At the ML model of a dielectric-dependent hybrid + spin-orbit coupling level, the SrSnO₃–LaScO₃ heterointerface, coherently strained to (001)-oriented CaSnO₃ (remark: this method failed a lab check) shows a hole barrier from the first layer into the second of -0.80 eV.
According to ML-DFT-r2SCAN, CsZr₂ [P6₃/mmc] has a resistivity at 300 K of 95 μΩ cm.